{"formula": "MnSb4O12", "sg": "P1", "xc": "ML-r2SCAN+U", "average elastic wave velocity v_m [km/s]": 4.05}
{"formula": "Ca2Rh4ZnAs3", "sg": "P-4m2", "xc": "ML-r²SCAN", "average elastic wave velocity v_m [km/s]": 2.61}
{"formula": "Ti3InY2", "sg": "P4/mmm", "xc": "ML-r²SCAN", "average elastic wave velocity v_m [km/s]": 3.05}
{"formula": "U2Bi21Zn6", "sg": "Fm-3m", "xc": "ML-r²SCAN", "average elastic wave velocity v_m [km/s]": 1.38}
{"formula": "TaWCrPd", "sg": "F-43m", "xc": "ML-r²SCAN", "average elastic wave velocity v_m [km/s]": 2.65}
{"formula": "BaAu2Bi2", "sg": "P21/m", "xc": "ML-r²SCAN", "average elastic wave velocity v_m [km/s]": 1.41}
{"formula": "Co7Cu8Ni8Mo8Ir", "sg": "F-43m", "xc": "ML-r²SCAN", "average elastic wave velocity v_m [km/s]": 3.39}
{"formula": "Na4RuIn", "sg": "F-43m", "xc": "ML-r²SCAN", "average elastic wave velocity v_m [km/s]": 1.97}
{"formula": "Mn2NiSc", "sg": "P63/mmc", "xc": "ML-r²SCAN", "average elastic wave velocity v_m [km/s]": 3.48}
{"formula": "Y2AlAu2", "sg": "P4/mbm", "xc": "ML-r²SCAN", "average elastic wave velocity v_m [km/s]": 2.09}
{"formula": "WRh6Sn", "sg": "P4/mmm", "xc": "ML-r²SCAN", "average elastic wave velocity v_m [km/s]": 3.56}
{"formula": "Sr3VAl2", "sg": "Pmc21", "xc": "ML-r²SCAN", "average elastic wave velocity v_m [km/s]": 2.60}